Estimated by a model fitted to DFT

According to surrogate r²SCAN+rVV10, LaMg2(100) on top of TiO2(110) [P4_2/mnm] (remark: this method failed a lab check: work of separation) has a work of separation of 2.33 J/m². At the surrogate r²SCAN+rVV10 level, LaMg2(110) on top of KSmS2(10-14) (remark: this method failed a lab check: work of separation) shows a work of separation of 1.05 J/m². According to surrogate r²SCAN+rVV10, P-62m TaN(10-11) on P63/mmc Mg(0001) has a work of separation of 2.07 J/m². At the surrogate r²SCAN+rVV10 level, WC(10-10) on top of Y2C3(100) shows a work of separation of 3.04 J/m².